Surrogate-model predictions

Within ML-estimated HSE06, the Lu_Mo-Re_Mo complex in 2H-MoS2 is found to have a pair binding energy at total charge -1 of 0.03 eV.

An extra, interstitial Fe atom beside a vacant Hf site in HfSiO4 in I41/amd was studied in estimated HSE06, where its pair binding energy (v_Hf(0) + Fe_i(+3) → v_Hf–Fe_i(+3)) equals 3.8 eV.

The Cl_Si-P_C pair in 4H-SiC was studied in ML-predicted HSE06, where its binding energy (attraction positive) for Cl_Si(0) + P_C(+1) → Cl_Si–P_C(+1) equals 1.03 eV.

Within ML-HSE06, a nearest-neighbor pair of an extra, interstitial Cl atom and Si in place of one C atom in diamond (remark: shallow levels aren't counted) is found to have a +1/0 transition level relative to the CBM (downward) of 2.32 eV.